Calculated results with some random noise added

Calculations on the S_O-H_i complex in monoclinic HfO2 with approximate HSE06 (remark: a level of S_O–H_i may be missing) yield an Eb (isolated defects minus complex) for S_O^× + H_i^• -> (S_O-H_i)^• of 0.08 eV.
Calculations on the Mg_Al-V_Al complex in corundum (Al2O3) with approximate HSE06 (remark: Mg_Al–v_Al(-4) may not be converged; Mg_Al–v_Al can rearrange into a lower defect; v_Al can rearrange into a lower defect) yield an Eb (isolated defects minus complex) for Fermi energy at mid-gap of -1.25 eV.
With approximate HSE06, we obtain for C on Ga's site next to Mn on Ga's site in wurtzite GaN (space group P63mc) an Eb (isolated defects minus complex) for C_Ga^• + Mn_Ga^× -> (C_Ga-Mn_Ga)^• of 0.55 eV.
Calculations on the Al_Ge-F_O complex in alpha-quartz GeO2 with approximate HSE06 (remark: Al_Ge–F_O(-2) is lower with its parts further apart) yield an Eb (isolated defects minus complex) for Fermi energy at the conduction band edge of -1.17 eV.
With approximate HSE06, we obtain for the Ga_Zr-Ga_Zr complex in m-ZrO2 an Eb (isolated defects minus complex) for Ga_Zr^× + Ga_Zr^× -> (Ga_Zr-Ga_Zr)^× of 1.84 eV.
Calculations on the Hf_Si-Na_i complex in alpha-quartz SiO2 with approximate HSE06 yield an Eb (isolated defects minus complex) for neutral defects of 0.69 eV.
With approximate HSE06, we obtain for the Ge_Si-V_Si complex in Si (remark: the host may rearrange around Ge_Si–v_Si(-2); the host may rearrange around v_Si(-2)) an Eb (isolated defects minus complex) for Fermi energy at the conduction band edge of 0.13 eV.
Calculations on the Ca_Al-Li_Al complex in AlN with approximate HSE06 yield an Eb (isolated defects minus complex) for Ca_Al^× + Li_Al^× -> (Ca_Al-Li_Al)^× of 1.33 eV.